# Neural-network predictions for possibly hypothetical materials

Calculations on a neutral V_La center in LaAlPt (P-62m) (lanthanum chemical potential at its upper limit) with ML-r²SCAN yield a formation energy E_f of 3.06 eV.